a-Te-As-Se-Ge (21 at.% As, 21 at.% Se and 8 at.% Ge, balance Te) by ML-r²SCAN with HSE06's shift (remark: a learned potential made the glass; this method failed a lab check) -> predicted Tauc optical gap 0.8 eV
cubic Fe$_{2}$Ca$_{2}$BaTe$_{6}$O$_{18}$ (Fd$\bar{3}$m, No. 227) by ML-r²SCAN+U -> bulk elastic modulus 73 GPa
LaFeNb2Ga4 (R-3m) by ML-r²SCAN -> bulk elastic modulus 108 GPa
tetragonal PtLa$_{2}$O$_{4}$ (I4/mmm, No. 139), O interstitial migration, path: the easiest by ML-r²SCAN+U on a learned potential's paths -> diffusion barrier 1.1 eV
amorphous aluminum zirconium hafnium oxide (Al$_{0.58}$Zr$_{0.34}$Hf$_{0.08}$O$_{1.71}$) by ML-r²SCAN+rVV10 (remark: a learned potential made the glass) -> density 4.7 g cm⁻³
amorphous La67Sc28Zr5 oxide by ML-r²SCAN with HSE06's shift (remark: a learned potential made the glass; this method failed a lab check) -> predicted Tauc optical gap 5.1 eV
monoclinic Te$_{2}$O$_{5}$(001)/tetragonal K$_{2}$PdCl$_{4}$(100) heterostructure by ML-r²SCAN+rVV10 with HSE06 band edges -> valence band offset E$_{v}$(Te$_{2}$O$_{5}$) − E$_{v}$(K$_{2}$PdCl$_{4}$) -2.0 eV
hexagonal Ti$_{3}$HfRb$_{2}$O$_{9}$ (P6$_{3}$/m, No. 176) by ML-HSE -> high-frequency dielectric constant 3.4